Formula  Symmetry  Method  Predicted onset–gap separation (E_onset − E_gap) [eV]
Tl2(SeH)Br  P21/m  ML-r2SCAN+rVV10 shifted to the HSE06 gap  0.171
Na3Nb3O6(BO3)2  P-62m  ML-r2SCAN shifted to the HSE06 gap  0.614
KAgHgS2  Cmme  ML-r2SCAN+rVV10 shifted to the HSE06 gap  0.609
Cs2PbThS4  P2/m  ML-r2SCAN+rVV10 shifted to the HSE06 gap  0.734
CaZnSbF  Cm  ML-r2SCAN shifted to the HSE06 gap  1.036
K3YIn2Bi4Te6S6  P21/c  ML-r2SCAN+rVV10 shifted to the HSE06 gap  0.370
Mg4CoO5  P-1  ML-r2SCAN+U shifted to the HSE06 gap  0.348
SiAsPS6  Cc  ML-r2SCAN+rVV10 shifted to the HSE06 gap  0.137
Na2PdI6  P-31m  ML-r2SCAN shifted to the HSE06 gap + SOC  0.113
Sr3YU2O9  Cm  ML-r2SCAN+U shifted to the HSE06 gap  0.128
NaHgAsS3  P21/c  ML-r2SCAN+rVV10 shifted to the HSE06 gap  0.214
Y2NpPaO8  C2/c  ML-r2SCAN shifted to the HSE06 gap  0.191
Cs2LiCoH6  P-3m1  ML-r2SCAN shifted to the HSE06 gap  0.352
C9H9Br3O4  P-1  ML-r2SCAN+rVV10 shifted to the HSE06 gap  0.077
BaCa2VF8  P-1  ML-r2SCAN shifted to the HSE06 gap  1.650
Li2BrF  P4/nmm  ML-r2SCAN shifted to the HSE06 gap  0.042
AcWN3  R3c  ML-r2SCAN shifted to the HSE06 gap  0.357
Cs9SbH3I9Cl6F2  P63/m  ML-r2SCAN+rVV10 shifted to the HSE06 gap  0.167
CaY2Ge4O12  P4/nbm  ML-r2SCAN+rVV10 shifted to the HSE06 gap  0.222
ScCr2O7F  P2/c  ML-r2SCAN shifted to the HSE06 gap  0.129
ordered Mg0.5Cd0.5Te  P3m1  ML-r2SCAN+rVV10 shifted to the HSE06 gap  0.055
C7H12AgBrN2Te7Cr  P-1  ML-r2SCAN+rVV10 shifted to the HSE06 gap  0.076
CaLa2SnO6  R3  ML-r2SCAN shifted to the HSE06 gap + SOC  0.242
RbTlTe  P3m1  ML-r2SCAN+rVV10 shifted to the HSE06 gap  0.168
NaIrF6  R-3  ML-r2SCAN shifted to the HSE06 gap  0.015
CuIn5Te4S4  P-42m  ML-r2SCAN+rVV10 shifted to the HSE06 gap  0.091
Ge2SiS6  I-42d  ML-r2SCAN+rVV10 shifted to the HSE06 gap  0.233
Bi2CoSnO6  Pc  ML-r2SCAN+U shifted to the HSE06 gap  0.284
Bi6IBr2Cl3O6  C2/m  ML-r2SCAN+rVV10 shifted to the HSE06 gap  0.462
Ba2Li2MgO2Se2  I4/mmm  ML-r2SCAN shifted to the HSE06 gap  0.205
AgPbO(PO4)  C2/c  ML-r2SCAN shifted to the HSE06 gap  0.482
Si14H10Cd2Br2O9  C2/c  ML-r2SCAN+rVV10 shifted to the HSE06 gap  0.122